Approximate values: calculated results with some random noise added.

Going by approximate HSE06, the (+2/+1) level relative to the valence band maximum for a Hf dopant on an Al site next to a Hf dopant on an Al site (Hf_Al–Hf_Al) in wurtzite AlN should be about 3.59 eV.
The approximate HSE06 (0/−1) level relative to the valence band maximum for a Cl dopant on a C site next to a vanadium dopant on a Si site in 4H-SiC is about 2.9 eV.
Estimated (−5/−6) level relative to the valence band maximum for a Sr dopant on a Hf site next to a W dopant on a Hf site (Sr_Hf–W_Hf) in monoclinic ordered Hf₀.₅Zr₀.₅O₂ (Pc, alloy with ordered site occupancy) (remark: some electrons of Sr_Hf–W_Hf(-5) may be the host's own; Sr_Hf–W_Hf(-5) may not be converged; some electrons of Sr_Hf–W_Hf(-6) may be the host's own; Sr_Hf–W_Hf(-6) may not be converged) (approximate r2SCAN): 4.6 eV.
Next is a La dopant on a Zr site next to a missing O atom (La_Zr–v_O) in tetragonal ZrSiO₄ (I4₁/amd), where approximate r2SCAN puts the (−1/−2) level relative to the valence band maximum at 4.93 eV.
For an O dopant on a N site next to a Zn dopant on an Al site (O_N–Zn_Al) in wurtzite AlN (P6₃mc) (remark: at or just beyond a band edge in HSE06), approximate HSE06 gives the (0/−2) level relative to the valence band maximum as 5.68 eV.
Going by approximate r2SCAN, the (0/−2) level relative to the valence band maximum for the F interstitial next to the F interstitial (Fᵢ–Fᵢ) in zinc-blende Si₀.₅Ge₀.₅ (alloy with ordered site occupancy) (remark: F_i–F_i(0) can rearrange into a lower defect; at or just beyond a band edge in HSE06) should be 1.16 eV.
The approximate HSE06 data give the (+1/0) level relative to the valence band maximum for Mg on Cu's site next to interstitial H in Cu2O (Pn-3m) (remark: the host may rearrange around Mg_Cu–H_i(+1); the host may rearrange around Mg_Cu–H_i(0)) as 0.50 eV.
For the (0/−2) level relative to the valence band maximum of an In dopant on a Hf site next to a La dopant on a Hf site (In_Hf–La_Hf) in m-HfO₂ (remark: the host may rearrange around In_Hf–La_Hf(0)), approximate r2SCAN yields 1.06 eV.
Density functional theory with approximate PBE0 puts the (0/−1) level relative to the valence band maximum for an Al dopant on a Sn site next to an Al dopant on a Sn site (Al_Sn–Al_Sn) in rutile SnO₂ (P4₂/mnm) at about 1.07 eV.
Here the (+1/0) level relative to the valence band maximum for Mn on Ga's site next to a vacancy of N in wurtzite GaN (P63mc) is given by approximate HSE06 as 0.5 eV.
Property: (+2/+1) level relative to the valence band maximum; system: a C dopant on a Ga site next to the F interstitial (C_Ga–Fᵢ) in wurtzite GaN (P6₃mc) (remark: C_Ga–F_i(+2) can rearrange into a lower defect; C_Ga–F_i can rearrange into a lower defect); approximate HSE06 value: 0.2 eV.
Approximate r2SCAN | a Sc dopant on a Hf site next to a missing O atom (Sc_Hf–v_O) in monoclinic ordered Hf₀.₅Zr₀.₅O₂ (Pc, alloy with ordered site occupancy) | (−2/−3) level relative to the valence band maximum | 4.5 eV
